Surrogate-model predictions

{"formula": "monoclinic HfO2", "sg": "P21/c", "case": "nearest-neighbor pair of an extra, interstitial cobalt atom and nickel at a hafnium site", "xc": "ML-estimated HSE06", "remark": "shallow levels aren't counted", "-2/-3 thermodynamic level (from VBM) [eV]": 5}
{"formula": "3C-SiC", "sg": "F-43m", "case": "B on Si's site next to interstitial Fe", "xc": "estimated HSE06", "remark": "shallow levels aren't counted", "energy of the +2/+1 transition above the valence band top [eV]": 0.16}